These calculated values have been blurred a little, so none is exact

{"compound": "ordered Hf0.5Zr0.5O2", "space_group": "Pc", "system": "Sr(Hf)–Sr(Hf) complex, an ordered alloy", "method": "approximate HSE06", "remark": "the host may rearrange around Sr_Hf–Sr_Hf(+1); a lower state of Sr_Hf–Sr_Hf(+1) may be missing; the host may rearrange around Sr_Hf–Sr_Hf(0)", "donor level (+/0) above E_v [eV]": 1.09}
{"compound": "silicon (Si)", "system": "F(i)–Zn(Si) complex", "method": "approximate HSE06", "binding energy (positive = bound) for n-type limit, E_F = E_c [eV]": 1.12}